| Compound | Space group | Functional | Result |
|---|---|---|---|
| SrGePb9Se6O5 | I4 | ML-r2SCAN+rVV10 | hole mass 0.60 mₑ |
| Cu6NbYTe6 | #2 | ML-r2SCAN+rVV10 | hole mass 0.64 mₑ |
| Hf2AuBiO8 | #1 | ML-r2SCAN+rVV10, averaged at 300 K | average hole effective mass 3.2 mₑ |
| NiGa3VSr2O10 | #31 | ML-r²SCAN | hole mass 9.9 mₑ |
| K2ZrH4IrCl16 | #2 | ML-r2SCAN+rVV10 | hole mass 8.8 mₑ |
| GaY3Se6 | #36 | ML-r2SCAN+rVV10 | hole mass 0.73 mₑ |
| Zr2La2Te4S3 | #160 | ML-r2SCAN+rVV10 | hole mass 0.57 mₑ |
| HfPtSr2O6 | #12 | ML-r2SCAN+U | hole mass 2.42 mₑ |
| Mg2Mn3W(PO4)6 | P1 | ML-r2SCAN+U | hole mass 7.5 mₑ |
| Re2CaBa2N6 | #12 | ML-r²SCAN | hole mass 2.10 mₑ |
| VTlK2O4 | #59 | ML-r²SCAN | hole mass 2.45 mₑ |
| C6H16N6NiS2 | #2 | ML-r2SCAN+rVV10 | hole mass 12.0 mₑ |
| Cu(AsF6)F | Imma | ML-r²SCAN | hole mass 14.6 mₑ |
| Zn6TeW2Se10O5 | #62 | ML-r²SCAN | hole mass 1.87 mₑ |
| ZrIn2SrN4 | #152 | ML-r²SCAN | hole mass 2.27 mₑ |
| Cu2SrSiS4 | #14 | ML-r²SCAN | hole mass 1.57 mₑ |
| FrSbF6 | #148 | ML-r²SCAN | hole mass 24.9 mₑ |
| V2TiPtO6 | #1 | ML-r2SCAN+U | hole mass 3.7 mₑ |
| K2Cu3MnP3O12Cl | #11 | ML-r²SCAN | hole mass 6.5 mₑ |
| Rh3Ag3Na8F32 | #12 | ML-r²SCAN | hole mass 21.1 mₑ |
| ThSr2H8 | #44 | ML-r²SCAN | hole mass 0.92 mₑ |
| GaFeAs2O6 | #15 | ML-r2SCAN+U+rVV10 | hole mass 5.6 mₑ |
| NpLa3K3S8 | #166 | ML-r2SCAN+rVV10 | hole mass 10.9 mₑ |
| K2Tl3CsI6 | #12 | ML-r2SCAN+rVV10 | hole mass 1.87 mₑ |